non-crystalline Ge27Te38Se35 | ML-r²SCAN+D3 (remark: a learned potential made the glass) | formation energy: -0.05 eV atom⁻¹
non-crystalline Ge13As32Sb9Te35Se11 | ML-r²SCAN+D3 (remark: a learned potential made the glass) | formation energy: 0.05 eV atom⁻¹
non-crystalline Ge22As15Te16Se47 | ML-r²SCAN+D3 (remark: a learned potential made the glass) | formation energy: -0.07 eV atom⁻¹
non-crystalline Si0.55Al0.23Sr0.22O0.939N0.484 | ML-r2SCAN (remark: a learned potential made the glass) | formation energy: -2.40 eV atom⁻¹